Al2 Ga2 Mn1 Se7 (Pmn2₁, #31), temperature: 300 by ML-r2SCAN → mean lattice thermal conductivity with one isotope of each element at 300 K by the Boltzmann equation in r2SCAN 4.9 W/(m K)
Fr2 O3 Pb2 (I2₁3, #199), at 300 kelvin by ML-r2SCAN+rVV10 → isotopically pure lattice thermal conductivity 0.97 W/(m K)
Ce3 O8 Os1 Sc3 Y1 (Pba2, #32), at 300 kelvin by ML-r2SCAN → isotopically pure lattice thermal conductivity 3.6 W/(m K)
Ge1 Se4 Y2 (Fd3̄m, #227) by ML-r2SCAN → mean lattice thermal conductivity with one isotope of each element at 300 K by the Boltzmann equation in r2SCAN 1.77 W/(m K)
O8 Pd1 Sn2 Sr2 (C2/m, #12), at 300 kelvin by ML-r2SCAN → isotopically pure lattice thermal conductivity 10.6 W/(m K)
CuGaO2 (P63/mmc), at 300 K by ML-r2SCAN → isotopically pure lattice thermal conductivity 33 W/(m K)
Ge4 O11 Sb2 (P1̄, #2), at 300 kelvin by ML-r2SCAN → isotopically pure lattice thermal conductivity 2.03 W/(m K)
K3 N5 W2 (I4₁, #80), temperature: 300 by ML-r2SCAN → mean lattice thermal conductivity with one isotope of each element at 300 K by the Boltzmann equation in r2SCAN 1.44 W/(m K)
B10 H2 Na2 O19 Sr2 (C2, #5), at 300 kelvin by ML-r2SCAN → isotopically pure lattice thermal conductivity 2.46 W/(m K)
Ca1 In2 O8 Si2 (P2₁/c, #14), at 300 kelvin by ML-r2SCAN → isotopically pure lattice thermal conductivity 2.59 W/(m K)
Ga1 K3 Te3 (P2₁/c, #14), at 300 kelvin by ML-r2SCAN → isotopically pure lattice thermal conductivity 0.34 W/(m K)
Ga2 Mg1 O4 (Fd3̄m, #227) by ML-r2SCAN → mean lattice thermal conductivity with one isotope of each element at 300 K by the Boltzmann equation in r2SCAN 23.4 W/(m K)
As4 Si1 Sn1 Zn2 (I4̄, #82), at 300 kelvin by ML-r2SCAN+rVV10 → isotopically pure lattice thermal conductivity 16.4 W/(m K)
Fe1 O4 V1 (P1̄, #2), at 300 kelvin by ML-r2SCAN → isotopically pure lattice thermal conductivity 4.2 W/(m K)
Ga5Al5BiSb7As2 (P1) by ML-r2SCAN → mean lattice thermal conductivity with one isotope of each element at 300 K by the Boltzmann equation in r2SCAN 13.1 W/(m K)
Al2 Ga1 K1 Sb4 Sn1 (P6₃mc, #186), temperature: 300 by ML-r2SCAN+rVV10 → mean lattice thermal conductivity with one isotope of each element at 300 K by the Boltzmann equation in r2SCAN 4.7 W/(m K)